{"formula": "BaAgP (barium silver phosphide)", "sg": "P2_13", "case": "Ba–P antisite pair, charge: 0", "xc": "ML-r2SCAN meta-GGA", "energy to exchange two nearby atoms [eV]": 4.60}
{"formula": "Cd(0001)/Sb2Te3 monolayer contact", "xc": "ML-r2SCAN+rVV10 with HSE06 band edges", "remark": "this method failed a lab check", "electron barrier [eV]": -0.31}
{"formula": "Pnma SrTa2O6(100)/Pm-3m BaZrO3(100) heterojunction, lattice match 2", "xc": "ML-r2SCAN+rVV10 with HSE06 band edges", "valence offset (film less substrate) [eV]": -1.12}
{"formula": "PtNi9In2 intermetallic", "sg": "P4/mmm", "xc": "ML-r2SCAN meta-GGA", "bulk modulus [GPa]": 186}
{"formula": "La2V2In2RhO12", "sg": "C2/c", "xc": "ML-r2SCAN meta-GGA", "predicted band gap [eV]": 0.79}
{"formula": "Ru3SeS5", "sg": "P2_1", "xc": "ML-HSE06 hybrid DFT", "predicted band gap [eV]": 1.47}
{"formula": "crystalline IrW on amorphous HfSiO4", "xc": "ML-r2SCAN meta-GGA", "remark": "a learned potential made the glass", "unrelaxed work of separation [J/m²]": 1.72}
{"formula": "C6H12CaMnO12", "sg": "C2/c", "case": "at 300 K", "xc": "ML-r2SCAN+U", "isotopically pure lattice thermal conductivity [W/(m K)]": 1.26}